At the ML-r²SCAN level, Ge5 Ni1 in No. 15 shows a wavelength (dip in reflectance) of 503 nm.